Neural-network predictions for possibly hypothetical materials

| compound | symmetry | functional | result |
|---|---|---|---|
| AgBC4O8 | Cmcm | ML-r2SCAN | phonon free energy at 298 K 96 meV atom⁻¹ |
| Fe7La12NiOSnV | Amm2 | ML-r2SCAN | current spin polarisation P 15 % |